## Ga2PSb [P-4m2]
ML-r2SCAN+rVV10 results
lattice contribution to the thermal conductivity at 300 K (directional average, single isotope per element, r2SCAN + BTE): 30.1 W/mK

## KF [Fm-3m], at 300 K
ML-r²SCAN results
lattice thermal conductivity κ$_{pure}$ of isotopically pure material: 7.0 W/mK

## Sr$_3$O$_2$S [Immm, orthorhombic], calculated at 300 K
ML-r2SCAN+rVV10 results
lattice thermal conductivity κ$_{pure}$ of isotopically pure material: 6.2 W/mK

## CsInCl$_3$ [Pnnm, orthorhombic], calculated at 300 K
ML-r2SCAN+U+rVV10 results
lattice thermal conductivity κ$_{pure}$ of isotopically pure material: 0.44 W/mK

## Ca$_4$Ga$_2$O$_7$ [Cmce, orthorhombic], calculated at 300 K
ML-r2SCAN+U results
lattice thermal conductivity κ$_{pure}$ of isotopically pure material: 2.30 W/mK

## MnSn$_7$O$_8$ [P2/m, monoclinic], calculated at 300 K
ML-r2SCAN+U results
lattice thermal conductivity κ$_{pure}$ of isotopically pure material: 3.3 W/mK

## CeBTe$_3$ [Pna2$_1$, orthorhombic], calculated at 300 K
ML-r²SCAN results
lattice thermal conductivity κ$_{pure}$ of isotopically pure material: 0.94 W/mK

## CaAc$_4$Si$_3$O$_{13}$ [P6$_3$, hexagonal], calculated at 300 K
ML-r²SCAN results
lattice thermal conductivity κ$_{pure}$ of isotopically pure material: 1.37 W/mK

## Ga$_2$CS [I-42d, tetragonal]
ML-r2SCAN+rVV10 results
lattice contribution to the thermal conductivity at 300 K (directional average, single isotope per element, r2SCAN + BTE): 31.2 W/mK

## Ca2HfO4 [P-62m], at 300 K
ML-r²SCAN results
lattice thermal conductivity κ$_{pure}$ of isotopically pure material: 3.5 W/mK

## In$_7$GaCoCu$_7$Pt$_8$O$_{32}$ [P-1, triclinic], calculated at 300 K
ML-r²SCAN results
lattice thermal conductivity κ$_{pure}$ of isotopically pure material: 8.1 W/mK

## Na3VP3O9N [P-1], at 300 K
ML-r2SCAN+U results
lattice thermal conductivity κ$_{pure}$ of isotopically pure material: 1.89 W/mK

## CH$_6$F$_6$N$_3$P [R-3m, rhombohedral], calculated at 300 K
ML-r2SCAN+rVV10 results
lattice thermal conductivity κ$_{pure}$ of isotopically pure material: 1.66 W/mK

## Sr3Si8P14 [P21/c]
ML-r²SCAN results
lattice contribution to the thermal conductivity at 300 K (directional average, single isotope per element, r2SCAN + BTE): 2.46 W/mK

## CaRh$_2$Se$_4$ [Pnma, orthorhombic], calculated at 300 K
ML-r²SCAN results
lattice thermal conductivity κ$_{pure}$ of isotopically pure material: 3.6 W/mK

## TiMn$_2$CdTe$_3$Se [R-3, rhombohedral]
ML-r²SCAN results
lattice contribution to the thermal conductivity at 300 K (directional average, single isotope per element, r2SCAN + BTE): 0.95 W/mK

## Cu3MoZn2InSiTe8 [P2]
ML-r²SCAN results
lattice contribution to the thermal conductivity at 300 K (directional average, single isotope per element, r2SCAN + BTE): 3.06 W/mK

## ZnGa$_3$SnN$_5$ [P2$_1$, monoclinic], temperature: 300
ML-r2SCAN+rVV10 results
lattice contribution to the thermal conductivity at 300 K (directional average, single isotope per element, r2SCAN + BTE): 74 W/mK

## PtHfS3 [C2/m], at 300 K
ML-r2SCAN+rVV10 results
lattice thermal conductivity κ$_{pure}$ of isotopically pure material: 9.7 W/mK

## CdCu6NO7 [P-1], at 300 K
ML-r2SCAN+U results
lattice thermal conductivity κ$_{pure}$ of isotopically pure material: 5.6 W/mK

## Si$_{41}$C$_{39}$ [Cm, monoclinic], calculated at 300 K
ML-r²SCAN results
lattice thermal conductivity κ$_{pure}$ of isotopically pure material: 224 W/mK

## ordered Na$_{1.5}$Li$_{0.5}$Te [P-4m2, tetragonal], calculated at 300 K
ML-r2SCAN+rVV10 results
lattice thermal conductivity κ$_{pure}$ of isotopically pure material: 2.19 W/mK

## K$_2$HgCa$_2$Te$_3$S [C2, monoclinic], temperature: 300
ML-r²SCAN results
lattice contribution to the thermal conductivity at 300 K (directional average, single isotope per element, r2SCAN + BTE): 0.53 W/mK

## Rb$_2$NaP$_3$O$_9$ [P2$_1$3, cubic], temperature: 300
ML-r²SCAN results
lattice contribution to the thermal conductivity at 300 K (directional average, single isotope per element, r2SCAN + BTE): 0.56 W/mK

## HgTiTeO$_6$ [P-31c, trigonal], calculated at 300 K
ML-r²SCAN results
lattice thermal conductivity κ$_{pure}$ of isotopically pure material: 3.3 W/mK

## Na$_6$ZnO$_4$ [P4$_2$/nmc, tetragonal]
ML-r²SCAN results
lattice contribution to the thermal conductivity at 300 K (directional average, single isotope per element, r2SCAN + BTE): 3.08 W/mK

## PdTaBO$_6$ [P-1, triclinic]
ML-r²SCAN results
lattice contribution to the thermal conductivity at 300 K (directional average, single isotope per element, r2SCAN + BTE): 16.6 W/mK

## La$_6$Y$_2$Pd$_2$Pt$_2$Se$_{17}$ [P1, triclinic], calculated at 300 K
ML-r2SCAN+rVV10 results
lattice thermal conductivity κ$_{pure}$ of isotopically pure material: 0.69 W/mK

## BeAl$_3$Se$_4$ [P1, triclinic], calculated at 300 K
ML-r2SCAN+rVV10 results
lattice thermal conductivity κ$_{pure}$ of isotopically pure material: 16.0 W/mK

## Ca$_4$ZrN$_4$ [Pnma, orthorhombic]
ML-r2SCAN+rVV10 results
lattice contribution to the thermal conductivity at 300 K (directional average, single isotope per element, r2SCAN + BTE): 4.8 W/mK

## bismuth scandate [R3c, rhombohedral]
ML-r²SCAN results
lattice contribution to the thermal conductivity at 300 K (directional average, single isotope per element, r2SCAN + BTE): 3.4 W/mK

## Ba$_5$VN$_5$ [Pbcm, orthorhombic]
ML-r²SCAN results
lattice contribution to the thermal conductivity at 300 K (directional average, single isotope per element, r2SCAN + BTE): 1.27 W/mK